We used a machine-learned model to estimate what the named method would give for every value below; these are not calculations or measurements. Some random noise has been added.

In the case of a pair of adjacent defects in monoclinic HfO2 comprising W at an interstitial site and Nb at an interstitial site, the binding energy (drop in energy from two distant neutral defects to one neutral pair) from surrogate HSE06 is 0.55 eV.
The value we adopt for the surrogate HSE06 association energy (energy released on pairing, with all species neutral) of a single Mn interstitial immediately neighbouring a vacancy left by a missing O atom in cuprite Cu2O is 1.5 eV.
Surrogate HSE06 puts the neutral-pair binding energy (positive when the pair is more stable than its separate neutral parts) for rutile SnO2 containing Sr on the Sn sublattice and Ag at an interstitial site as nearest neighbours at about 3.6 eV.
The surrogate HSE06 number for the defect-pair binding energy (all species neutral, positive for attraction) of one vanadium atom in place of a host Ga atom directly beside the Li_i defect in Ga2O3 is 0.3 eV.
Surrogate HSE06 association energy (energy released on pairing, with all species neutral) for one Te atom in place of a host S atom next to Se substituting for S in monolayer WS2: 0.6 eV.
[surrogate HSE06] The defect-defect binding energy for substitutional La on the Y site paired with interstitial N at nearest-neighbour distance in Y2O3 (remark: all defects neutral) is 0.57 eV.
Result for the first-neighbour pair formed by an interstitial Al atom and a single Au interstitial in ZrO2 (P21/c) (remark: all defects neutral), surrogate HSE06 level, pairwise binding energy: 2.2 eV.
The surrogate HSE06 prediction for the pairing energy (isolated neutral defects minus neutral pair, positive if bound) of the nearest-neighbour pair of the Te_P substitutional defect and the C-on-P substitution in GaP is 1.7 eV.
Property: pair binding energy; system: monolayer MoTe2 with one C atom in place of a host Mo atom sitting right next to In on the Te sublattice (remark: all defects neutral); surrogate HSE06 value: 2.18 eV.
For the Re_Hf substitutional defect and an extra Li atom between lattice sites in adjacent positions in the polar orthorhombic HfO2 lattice, we find the surrogate HSE06 defect binding energy (pair and separate parts all uncharged, positive means bound) to be about 4.57 eV.
If surrogate HSE06 is used for BeO (P63mc) with Te on the O sublattice sitting right next to Ni at an interstitial site, the resulting binding energy (cost of moving the two defects far apart, all species neutral) is 1.4 eV.
Property: association energy (energy released on pairing, with all species neutral); system: Ga at a site normally held by Ge adjacent to the Ta_i defect in GeO2 (P3121); surrogate HSE06 value: 4.5 eV.
Next is a defect pair in diamond with one F atom in place of a host C atom next to one Mo atom in an interstitial position, where surrogate HSE06 puts the binding energy (separated minus paired, all defects neutral) at 7.2 eV.
Going by surrogate HSE06, the neutral-pair binding energy (positive when the pair is more stable than its separate neutral parts) for an extra Ni atom between lattice sites taken up by the V_Si defect in HfSiO4 (I41/amd) should be about 9.5 eV.
